These calculated values have been blurred a little, so none is exact

approximate HSE06 gives Mo vacancy in 2H-MoS2 [P63/mmc] (remark: v_Mo(-3) may not be converged) an energy of the -2/-3 transition above the valence band top of 1.17 eV. approximate HSE06 gives Ga at a site normally held by Zr immediately neighbouring Ca on the Zr sublattice in monoclinic ZrO2 [P21/c] (remark: the host may rearrange around Ca_Zr–Ga_Zr(-1)) a -1/-3 level relative to the VBM of 1.9 eV. approximate HSE06 gives substitutional Zr on the Hf sublattice beside Ti on the Hf site in polar orthorhombic HfO2 a transition level above valence band (+2/+1) of 0.22 eV. approximate HSE06 predicts that the La_Al-V_Al pair in α-Al2O3 (remark: La_Al–v_Al(0) can rearrange into a lower defect; the host may rearrange around La_Al–v_Al(0); La_Al–v_Al can rearrange into a lower defect) has a transition level above valence band (0/-1) of 2.02 eV. approximate HSE06 gives a complex of a carbon atom occupying a silicon site and a carbon atom occupying a silicon site in 3C-SiC a position of the +1/0 level above the VBM of 0.1 eV. approximate HSE06 predicts that As on Si's site next to S on O's site in low quartz (SiO2) has a ε(+1/0) − E_V of 4.29 eV. approximate HSE06 gives the nearest-neighbour configuration of a single La atom replacing Hf and an interstitial H atom in HfZrO4 [Pc] (an ordered alloy) a position of the +1/0 level above the VBM of 0.72 eV. approximate HSE06 gives a nearest-neighbor pair of substitutional Si on the C sublattice and a Be atom occupying a C site in diamond a ε(-1/-2) − E_V of 4.54 eV. approximate HSE06 gives C occupying one Si site immediately neighbouring interstitial N in diamond cubic Si [Fd-3m] a transition level above valence band (+1/0) of 0.62 eV. approximate HSE06 gives a complex of H at an interstitial site and the O vacancy at nearest-neighbour separation in C-type Y2O3 (remark: the atom fills the vacancy) a +1/-1 level, VBM-referenced of 5.14 eV.